Machine-learning estimates, not calculations

diamond-cubic carbon (space group Fd-3m), interstitial vanadium diffusion, q=+3 by ML-estimated DFT-r2SCAN → migration barrier 2.52 eV
monoclinic IGZO (space group P2/m), beryllium incorporated on the zinc sublattice neighboring calcium incorporated on the zinc sublattice, an ordered alloy by ML-predicted DFT-HSE06 → binding energy (positive if they attract) (Be_Zn(0) + Ca_Zn(0) → Be_Zn–Ca_Zn(0)) 0.19 eV
cubic calcium fluoride, manganese incorporated on the calcium sublattice neighboring nickel in an interstitial position by ML-DFT-HSE06 → binding energy (positive if they attract) (between neutral defects) 0.85 eV
β-silicon nitride, yttrium incorporated on the silicon sublattice neighboring zirconium incorporated on the silicon sublattice by surrogate DFT-HSE06 → binding energy (positive if they attract) (Y_Si(+1) + Zr_Si(0) → Y_Si–Zr_Si(+1)) 0.4 eV
monoclinic zirconium dioxide (space group P21/c), fluorine incorporated on the oxygen sublattice neighboring phosphorus incorporated on the zirconium sublattice by estimated DFT-HSE06 → binding energy (positive if they attract) (between neutral defects) 1.75 eV
zincblende gallium(III) arsenide (space group F-43m), oxygen incorporated on the arsenic sublattice neighboring sodium in an interstitial position by estimated DFT-HSE06 → binding energy (positive if they attract) (O_As(+1) + Na_i(+1) → O_As–Na_i(+2)) -0.16 eV
polar orthorhombic hafnia (space group Pca21), yttrium incorporated on the hafnium sublattice neighboring lithium in an interstitial position by estimated DFT-HSE06 → binding energy (positive if they attract) (Y_Hf(-1) + Li_i(-1) → Y_Hf–Li_i(-2)) 0.12 eV
wurtzite aluminum nitride (space group P63mc), bromine incorporated on the nitrogen sublattice neighboring carbon in an interstitial position by ML-estimated DFT-HSE06 (remark: shallow levels aren't counted) → transition level above valence band (+1/0) 2.47 eV
zinc-blende InP (space group F-43m), C on P's site next to interstitial vanadium (V, which isn't a vacancy) by ML-DFT-HSE06 → binding energy (positive if they attract) (C_P(-1) + vanadium_i(+3) → C_P–vanadium_i(+2)) 1.4 eV
diamond cubic silicon (space group Fd-3m), substitutional silver neighboring substitutional antimony by estimated DFT-HSE06 → binding energy (positive if they attract) (between neutral defects) 1.12 eV
CuAu-type In0.5Ga0.5As, hafnium incorporated on the indium sublattice neighboring rhenium incorporated on the gallium sublattice, an ordered alloy by estimated DFT-HSE06 → binding energy (positive if they attract) (Hf_In(+1) + Re_Ga(0) → Hf_In–Re_Ga(+1)) 0.13 eV
4H-SiC (space group P63mc), Br on Si's site next to Sb on Si's site by estimated DFT-HSE06 → binding energy (positive if they attract) (Br_Si(0) + Sb_Si(+1) → Br_Si–Sb_Si(+1)) 0.2 eV
ZnSe (space group F-43m), Hf migration by the interstitial mechanism, zinc-blende, charge +3 by ML-predicted DFT-HSE06 → migration barrier 1.43 eV
rhombohedral LaAlO3 (space group R-3c), In on Al's site next to interstitial Be by surrogate DFT-HSE06 → binding energy (positive if they attract) (In_Al(0) + Be_i(0) → In_Al–Be_i(0)) 0.32 eV
theta-Al2O3 (space group C2/m), Sb on Al's site next to interstitial H by ML-DFT-HSE06 → binding energy (positive if they attract) (Sb_Al(+1) + H_i(-1) → Sb_Al–H_i(0)) 1.78 eV
wurtzite gallium(III) nitride (space group P63mc), diffusion of the As_{Ga}-V_{Ga} complex, q=-1 by estimated DFT-r2SCAN → migration barrier 2.9 eV